A fitted model's guesses for real and hypothetical materials (not simulated directly).

ML-r²SCAN predicts that monoclinic HfZr6AgP2O12 (C2/m, no. 12) has a longitudinal sound velocity of 5.9 km/s.
ML-r²SCAN gives trigonal gallium hafnium carbide Ga2HfC3 (P-3m1, no. 164) a longitudinal sound velocity of 6.0 km/s.
ML-r²SCAN gives Hf3Ru3Ge2Si (P-62m) a longitudinal sound velocity of 5.4 km/s.
ML-r²SCAN gives tetragonal intermetallic AlCuAu6 (P4/mmm, no. 123) a longitudinal sound velocity of 3.3 km/s.